Machine-learning estimates, not calculations

Within ML-predicted r2SCAN+rVV10, ZrC(100)/TaB2(10-11) is found to have an interface separation energy of 2.26 J m⁻².

Within ML-predicted r2SCAN+rVV10, In(110)/cubic C(110) (remark: this method failed a lab check: work of separation) is found to have an interface separation energy of 2.19 J m⁻².

Within ML-predicted r2SCAN+rVV10, Ge(111)/YAlO3(100) is found to have an interface separation energy of 1.18 J m⁻².

Within ML-predicted r2SCAN+rVV10, TaB2(10-11)/rhombohedral LaAlO3(10-14) (remark: this method failed a lab check: work of separation) is found to have an interface separation energy of 1.63 J m⁻².

Within ML-predicted r2SCAN+rVV10, Y5Ge3(10-10)/BaNb4O6(001) is found to have an interface separation energy of 2.21 J m⁻².

Pd(111)/HgCdTe2(001) [zincblende (100)] was studied in ML-predicted r2SCAN+rVV10 (remark: this method failed a lab check: work of separation), where its interface separation energy equals 1.45 J m⁻².

Within ML-predicted r2SCAN+rVV10, LuIr2(111)/hexagonal Co(10-11) is found to have an interface separation energy of 4.11 J m⁻².

Within ML-predicted r2SCAN+rVV10, Fm-3m DyH2(110) on Fm-3m LiH(100) (remark: this method failed a lab check: work of separation) is found to have an interface separation energy of 0.62 J m⁻².